Be4OCl6 in P63mc, no. 186 (T = 300 K) was studied in ML-r²SCAN+rVV10, where its volumetric heat capacity at constant volume equals 1.83 MJ/(m³ K).
Mg2V4Ni3W3O24 in P1, no. 1 (T = 300 K) was studied in ML-r²SCAN+U, where its volumetric heat capacity at constant volume equals 2.55 MJ/(m³ K).
Within ML-DFT (r2SCAN), Fr3Al2F9 in P63/mmc, no. 194 (T = 300 K) is found to have a volumetric heat capacity at constant volume of 1.91 MJ/(m³ K).
Sr2Bi2S5 in Pnma, no. 62 (T = 300 K) was studied in ML-r²SCAN+rVV10, where its volumetric heat capacity at constant volume equals 1.49 MJ/(m³ K).
SnTa2O6 in C2/c, no. 15 (T = 300 K) was studied in ML-DFT (r2SCAN), where its volumetric heat capacity at constant volume equals 2.47 MJ/(m³ K).
ThP4O12 in P-1, no. 2 (T = 300 K) was studied in ML-DFT (r2SCAN), where its volumetric heat capacity at constant volume equals 1.88 MJ/(m³ K).
Within ML-DFT (r2SCAN), KSr2IO6 in P21/c (at 300 K) is found to have a volumetric heat capacity at constant volume of 2.15 MJ/(m³ K).
Within ML-DFT (r2SCAN), ScGa(BO3)2 in R-3 (at 300 K) is found to have a volumetric heat capacity at constant volume of 2.78 MJ/(m³ K).